Calculated results with some random noise added

| Compound | Symmetry | System | Method | Remark | Result |
|---|---|---|---|---|---|
| cubic BN | - | Si on the B site | approximate HSE06 | - | (+1/-1) level measured from the valence band maximum 5.79 eV |
| 4H-SiC | - | complex of N occupying one C site and an extra H atom between lattice sites at nearest-neighbour separation | approximate HSE06 | - | +2/0 thermodynamic level (from VBM) 1.36 eV |
| Hf0.5Zr0.5O2 in hafnia's polar orthorhombic form, with Hf and Zr in alternate (001) planes | - | Mg-on-Hf substitution directly beside Sc on the Hf sublattice | approximate HSE06 | the host may rearrange around Mg_Hf–Sc_Hf(+2); the host may rearrange around Mg_Hf–Sc_Hf(+1) | +2/+1 charge-state transition energy above the VBM 0.4 eV |
| beta-Ga2O3 | C2/m | substitutional C on the O site and the S_O substitutional defect on neighbouring sites | approximate HSE06 | - | transition level above valence band (+2/0) 1.76 eV |
| wurtzite ZnO | P63mc | In at a site normally held by Zn adjacent to the Sn-on-Zn substitution | approximate HSE06 | - | transition level above valence band (+3/+2) 2.25 eV |
| diamond | - | V_C vacancy | approximate HSE06 | - | (-1/-2) level measured from the valence band maximum 4.66 eV |
| wurtzite GaN | - | nearest-neighbor pair of an extra, interstitial nitrogen atom and phosphorus replacing a nitrogen atom | approximate HSE06 | - | position of the 0/-1 level above the VBM 2.27 eV |
| cubic BAs | F-43m | first-neighbour pair formed by As occupying one B site and Si substituting for B | approximate HSE06 | - | E(+1/0) − E_VBM 1.73 eV |
| o-HfO2 | Pca21 | one Y atom in place of a host Hf atom directly beside the N_O substitutional defect | approximate HSE06 | - | (+1/0) level measured from the valence band maximum 2.14 eV |
| sinoite (Si2N2O) | - | B_Si-V_O pair | approximate HSE06 | - | 0/-1 level, VBM-referenced 4.24 eV |
| rhombohedral LaAlO3 | R-3c | N substituting for O as a nearest neighbour of Ca on the La sublattice | approximate HSE06 | Ca_La–N_O(+6) may not be converged; Ca_La–N_O(+5) may not be converged | transition level above valence band (+6/+5) 0.02 eV |
| monoclinic ZrO2 | P21/c | Ba on Zr's site | approximate HSE06 | the host may rearrange around Ba_Zr(0) | ε(0/-2) above the valence band maximum 1.02 eV |
| α-Al2O3 | R-3c | one Ti atom in place of a host Al atom in the first coordination shell of the Ca_Al substitutional defect | approximate HSE06 | - | thermodynamic charge transition level (+1/0) from the valence band 0.19 eV |
| alpha-quartz SiO2 | P3221 | nearest-neighbor pair of nitrogen on the oxygen site and a C_Si substitution | approximate HSE06 | C_Si–N_O(+2) has rearranged away from the named sites; the host may rearrange around C_Si–N_O(+1) | transition level above valence band (+2/+1) 0.94 eV |
| wurtzite BeO | - | nearest-neighbor pair of an O vacancy and B replacing a Be atom | approximate HSE06 | B_Be–v_O can rearrange into a lower defect | ε(+3/+1) above the valence band maximum 3.18 eV |
| diamond cubic Si | - | Ga_Si substitutional defect adjacent to the Se_Si substitutional defect | approximate HSE06 | - | ε(+1/0) − E_V 1.07 eV |
| alpha-quartz GeO2 | - | one Al atom in place of a host Ge atom directly beside Al occupying one Ge site | approximate HSE06 | the host may rearrange around Al_Ge–Al_Ge(+1); a lower state of Al_Ge–Al_Ge(+1) may be missing | +1/-1 level relative to the VBM 0.87 eV |
| wurtzite AlN | - | Hf_Al-V_Al pair | approximate HSE06 | - | +1/0 ionization level above the VBM 0.74 eV |